Calculated results with some random noise added

baddeleyite-type HfO2, nitrogen replacing an oxygen atom beside substitutional carbon on the oxygen sublattice
functional: approximate HSE06
remark: a level of C_O–N_O may be missing
+3/+2 thermodynamic level below the CBM: 2.95 eV

monoclinic Ga2O3, Ca_Ga-H_i complex
functional: approximate HSE06
stabilization energy of the pair in Ca_Ga(-1) + H_i(+1) → Ca_Ga–H_i(0): 0.88 eV

silicon, complex of P on the Si site and a Sb atom occupying a Si site
functional: approximate HSE06
complex binding energy, P_Si(+1) + Sb_Si(+1) → P_Si–Sb_Si(+2): -0.28 eV

HfZrO4 [Pc], complex of nitrogen at an oxygen site and tantalum at a hafnium site, an ordered alloy
functional: approximate HSE06
transition level above valence band (0/-1): 5.12 eV